Surrogate-model predictions

- Immm V3B4(001) on P4/mmm BaNb4O6(100): ML-predicted r2SCAN+rVV10 work of separation 6.05 J/m²
- Pd₃Te₂(021)/Pt(100) junction: ML-predicted r2SCAN+rVV10 work of separation 2.91 J/m²
- ZrTe(112̄0)/LiF(100) junction: ML-predicted r2SCAN+rVV10 (remark: this method failed a lab check: work of separation) work of separation 0.23 J/m²
- Fm-3m ZrN(100) on R-3m BaTiF6(10-10): ML-predicted r2SCAN+rVV10 (remark: this method failed a lab check: work of separation) work of separation 1.21 J/m²
- TbHg(110)/ZrMo₂(100) junction: ML-predicted r2SCAN+rVV10 work of separation 3.12 J/m²
- Nb(110)/Cu₂CdSiTe₄(001) junction: ML-predicted r2SCAN+rVV10 (remark: this method failed a lab check: work of separation) work of separation 2.24 J/m²
- TaP(101)/K₂PtCl₆(111) junction: ML-predicted r2SCAN+rVV10 (remark: this method failed a lab check: work of separation) work of separation 1.02 J/m²
- Nb₂Se(100)/CdAs₂O₆(101̄1) junction: ML-predicted r2SCAN+rVV10 (remark: this method failed a lab check: work of separation) work of separation 2.32 J/m²
- Al(001)/SnO(001) (litharge type) stack: ML-predicted r2SCAN+rVV10 (remark: this method failed a lab check: a work of adhesion's change between two substrates) work of separation 0.55 J/m²
- Bi(0001)/TaN(001) (rock salt structure) stack: ML-predicted r2SCAN+rVV10 (remark: this method has passed no lab check, and failed one on pairs that react) work of separation 1.01 J/m²
- orthorhombic BaTiO₃(100)/MgMoN₂(101̄2) junction: ML-predicted r2SCAN+rVV10 work of separation 1.94 J/m²
- Nb₃Au(111)/Sm(0001) junction: ML-predicted r2SCAN+rVV10 work of separation 3.12 J/m²
- In(101)/PdCoO₂(011̄2) (delafossite type) stack: ML-predicted r2SCAN+rVV10 (remark: this method has passed no lab check, and failed one on pairs that react) work of separation 1.53 J/m²
- Sc(0001) on Nb2C(01−12) (anti-CdI2 structure): ML-predicted r2SCAN+rVV10 (remark: this method has passed no lab check, and failed one on pairs that react) work of separation 3.31 J/m²
- VB(111)/Al(111) junction: ML-predicted r2SCAN+rVV10 work of separation 3.21 J/m²
- Yb(111)/Co₂MnGa(110) junction: ML-predicted r2SCAN+rVV10 work of separation 2.69 J/m²